Output of a DFT surrogate for materials that may not exist (not calculations):

ML-r²SCAN+rVV10 gives amorphous 37.1Ta2O5–24.2Na2O–38.7SiO2 (mol%) (remark: a learned potential made the glass) a Young's modulus of 65 GPa.